{"formula": "monolayer TiS3 on Fe(100)", "xc": "ML-r²SCAN+rVV10 with HSE06 band edges", "remark": "this method failed a lab check", "barrier height Φ_Bn [eV]": 0.2}
{"formula": "YNbO4", "sg": "C2/c", "case": "Cl on O's site", "xc": "ML-r²SCAN with HSE06 band edges", "remark": "further charges may be stable", "donor level (+/0) above E_v [eV]": 3.8}